Surrogate-model predictions

Pd_int in charge state 0 in SnO2 (P42/mnm) (rutile) was studied in surrogate HSE06, where its migration energy equals 0.33 eV.
Pt hopping via vacancies in Ni (Fm-3m) (fcc, on Ni's site, paired with a vacancy of Ni) was studied in estimated r2SCAN, where its migration barrier equals 1.45 eV.